Surrogate-model predictions

crystal; method; separation work [J/m2]
hexagonal Dy(10-10) with a hexagonal WC(10-10) overlayer; surrogate r²SCAN+rVV10; 4
Pm-3n V3Si(100) on I41/amd WB(001); surrogate r²SCAN+rVV10; 4.4
cubic LaB6(111) with a L21 Co2FeAl(111) overlayer; surrogate r²SCAN+rVV10; 2.7
Fm-3m Cs2GeF6(111) on Fm-3m ThO2(111); surrogate r²SCAN+rVV10; 0.2